ML estimates for known or invented materials (not calculations)

| compound | symmetry | functional | colour CIELAB (L*) |
|---|---|---|---|
| In1 Mg4 Sn5 | P4/mmm, No. 123 | ML-DFT (r2SCAN) | 91.5 |